{"formula": "Cm ScAl3N4(010) [wurtzite (11-20)] on R-3c Al2O3(01-12), fit 3", "xc": "ML-r2SCAN+rVV10", "remark": "this method failed a lab check", "ideal work of separation (W_sep) [J/m²]": 2.90}
{"formula": "Co2Si (100) (Pnma) deposited on Ga2AsP (100) (P-4m2) [zincblende (110)]", "xc": "ML-r2SCAN+rVV10", "remark": "this method failed a lab check", "ideal work of separation (W_sep) [J/m²]": 3.19}
{"formula": "PbS (110) (Fm-3m) deposited on AlGaAs2 (100) (P-4m2) [zincblende (110)]", "xc": "ML-r2SCAN+rVV10", "remark": "this method failed a lab check", "ideal work of separation (W_sep) [J/m²]": 1.09}
{"formula": "HoRh (110) (Pm-3m) deposited on MgF2 (101) (P4_2/mnm)", "xc": "ML-r2SCAN+rVV10", "remark": "this method failed a lab check", "ideal work of separation (W_sep) [J/m²]": 1.00}
{"formula": "BiOBr (001) (P4/nmm) deposited on SrTa2O6 (101) (Pnma)", "xc": "ML-r2SCAN+rVV10", "remark": "this method failed a lab check", "ideal work of separation (W_sep) [J/m²]": 0.32}
{"formula": "Fd-3m Lu2Ti2O7(100) on Fm-3m LiF(100)", "xc": "ML-r2SCAN+rVV10", "remark": "this method failed a lab check", "ideal work of separation (W_sep) [J/m²]": 0.66}
{"formula": "MgS (100) (Fm-3m) deposited on BaO2 (001) (I4/mmm)", "xc": "ML-r2SCAN+rVV10", "remark": "this method failed a lab check", "ideal work of separation (W_sep) [J/m²]": 0.47}
{"formula": "P4/nmm Bi2OS2(001) on I-42d CuGaS2(101)", "xc": "ML-r2SCAN+rVV10", "remark": "this method failed a lab check", "ideal work of separation (W_sep) [J/m²]": 0.43}
{"formula": "ZrRh3 (100) (Pm-3m) deposited on BaTiO3 (100) (P4mm)", "xc": "ML-r2SCAN+rVV10", "remark": "this method failed a lab check", "ideal work of separation (W_sep) [J/m²]": 3.08}
{"formula": "NbB (111) (Cmcm) deposited on BaTe (100) (Fm-3m)", "xc": "ML-r2SCAN+rVV10", "remark": "this method failed a lab check", "ideal work of separation (W_sep) [J/m²]": 1.18}
{"formula": "PbSe (100) (Fm-3m) deposited on SrZn2As2 (0001) (P-3m1)", "xc": "ML-r2SCAN+rVV10", "remark": "this method failed a lab check", "ideal work of separation (W_sep) [J/m²]": 0.65}
{"formula": "ZnIn2Se4 (100) (I-4) deposited on SrAgP (10-12) (P6_3/mmc)", "xc": "ML-r2SCAN+rVV10", "remark": "this method failed a lab check", "ideal work of separation (W_sep) [J/m²]": 1.06}
{"formula": "Fm-3m PbSe(100) on I-42d CuInS2(110), fit 2", "xc": "ML-r2SCAN+rVV10", "remark": "this method failed a lab check", "ideal work of separation (W_sep) [J/m²]": 0.50}
{"formula": "PdSi (101) (Pnma) deposited on Co (0001) (P6_3/mmc)", "xc": "ML-r2SCAN+rVV10", "remark": "this method failed a lab check", "ideal work of separation (W_sep) [J/m²]": 3.44}
{"formula": "F-43m SiC(111)B on Imma Zn2SnO4(001) [spinel (100)]", "xc": "ML-r2SCAN+rVV10", "remark": "this method failed a lab check", "ideal work of separation (W_sep) [J/m²]": 3.04}
{"formula": "Hf2S (0001) (P6_3/mmc) deposited on NbSb2 (10-1) (C2/m)", "xc": "ML-r2SCAN+rVV10", "remark": "this method failed a lab check", "ideal work of separation (W_sep) [J/m²]": 2.79}
{"formula": "NiSb (10-11) (P6_3/mmc) deposited on W (110) (Im-3m)", "xc": "ML-r2SCAN+rVV10", "remark": "this method failed a lab check", "ideal work of separation (W_sep) [J/m²]": 3.77}
{"formula": "NbGe2 (0001) (P6_222) deposited on Cu3Sn (001) (Pmmn)", "xc": "ML-r2SCAN+rVV10", "remark": "this method failed a lab check", "ideal work of separation (W_sep) [J/m²]": 2.36}
{"formula": "ZnSe2 (100) (Pa-3) deposited on Co3O4 (100) (Fd-3m)", "xc": "ML-r2SCAN+rVV10", "remark": "this method failed a lab check", "ideal work of separation (W_sep) [J/m²]": 1.67}
{"formula": "YGe3 (010) (Cmcm) deposited on MnIr (110) (P4/mmm)", "xc": "ML-r2SCAN+rVV10", "remark": "this method failed a lab check", "ideal work of separation (W_sep) [J/m²]": 4.09}
{"formula": "P-4m2 AlInP2(100) [zincblende (110)] on P-4m2 HgCdTe2(100) [zincblende (110)]", "xc": "ML-r2SCAN+rVV10", "remark": "this method failed a lab check", "ideal work of separation (W_sep) [J/m²]": 0.62}
{"formula": "P4mm PbTiO3(100) on P63cm YInO3(11-20)", "xc": "ML-r2SCAN+rVV10", "remark": "this method failed a lab check", "ideal work of separation (W_sep) [J/m²]": 1.99}
{"formula": "Nb3Si (110) (P4_2/n) deposited on MoP (10-10) (P-6m2)", "xc": "ML-r2SCAN+rVV10", "remark": "this method failed a lab check", "ideal work of separation (W_sep) [J/m²]": 4.57}
{"formula": "TiN (100) (Fm-3m) deposited on ZnS (110) (F-43m), lattice match 2", "xc": "ML-r2SCAN+rVV10", "remark": "this method failed a lab check", "ideal work of separation (W_sep) [J/m²]": 0.58}
{"formula": "FePt (101) (P4/mmm) deposited on V2O5 (001) (P2_1/m)", "xc": "ML-r2SCAN+rVV10", "remark": "this method failed a lab check", "ideal work of separation (W_sep) [J/m²]": 1.56}
{"formula": "AlAs (110) (F-43m) deposited on Fe3Si (110) (Fm-3m)", "xc": "ML-r2SCAN+rVV10", "remark": "this method failed a lab check", "ideal work of separation (W_sep) [J/m²]": 2.29}
{"formula": "Ba3V2O8 (0001) (R-3m) deposited on CuGaSe2 (103) (I-42d)", "xc": "ML-r2SCAN+rVV10", "remark": "this method failed a lab check", "ideal work of separation (W_sep) [J/m²]": 0.50}
{"formula": "BiSe2 (100) (C2/m) deposited on TiC (100) (Fm-3m)", "xc": "ML-r2SCAN+rVV10", "remark": "this method failed a lab check", "ideal work of separation (W_sep) [J/m²]": 0.97}
{"formula": "Ba3As2O8 (01-15) (R-3m) deposited on MoS2 (0001) (R3m)", "xc": "ML-r2SCAN+rVV10", "remark": "this method failed a lab check", "ideal work of separation (W_sep) [J/m²]": 0.34}
{"formula": "Im-3m Nb(110) on P42/mnm MgF2(110)", "xc": "ML-r2SCAN+rVV10", "remark": "this method failed a lab check", "ideal work of separation (W_sep) [J/m²]": 0.78}
{"formula": "Au (100) (Fm-3m) deposited on Ge2Sb2Te5 (0001) (P-3m1)", "xc": "ML-r2SCAN+rVV10", "remark": "this method failed a lab check", "ideal work of separation (W_sep) [J/m²]": 0.95}
{"formula": "WSi2 (101) (I4/mmm) deposited on Fe (110) (Im-3m), lattice match 2", "xc": "ML-r2SCAN+rVV10", "remark": "this method failed a lab check", "ideal work of separation (W_sep) [J/m²]": 4.27}